Rough figures, taken from calculations and perturbed at random.

In the case of P-3m1 BaMg2P2(0001) grown on I-42m Cu2HgGeS4(110), the work of separation from approximate r²SCAN+rVV10 is 0.5 J/m².
With the approximate r²SCAN functional, the upper-bound migration barrier for 3D percolation for the Y–vacancy pair moving on the La sublattice in hexagonal lanthana (3- charge state) works out to 2.11 eV.
With approximate HSE06, the metastable trap depth E_c − E_t (-2/-1) for an Y_Zr-Sc_Zr pair in monoclinic zirconium dioxide (#14) is 4.53 eV.
Here the metastable trap depth E_c − E_t (-2/-1) for interstitial H next to interstitial H in α-Al2O3 (R-3c) is given by approximate HSE06 as 2.68 eV.
For the trap level E_t − E_v (-1/0) of a Ge_Si-Al_Si pair in 4H-silicon carbide (#186), approximate HSE06 yields about 0.3 eV.
The approximate r²SCAN result for the free energy change per solute atom on segregation from the bulk to grain boundaries of Fe solute in Cu at 450 K is -0.1 eV.
When Al on Sc's site next to Zr on Sc's site in cubic Sc2O3 (Ia-3) is treated with approximate r²SCAN, the trap level E_t − E_v (0/+1) is about 4.6 eV.
